Properties predicted by machine learning for possibly hypothetical materials (not first-principles results)

Within ML-r²SCAN, glassy Sn0.5P0.22Al0.15In0.13O1.97 (remark: a learned potential made the glass) is found to have an εs of 11.1. glassy W0.55Ti0.34Sc0.11O2.49 was studied in ML-r²SCAN (remark: a learned potential made the glass), where its εs equals 14.5.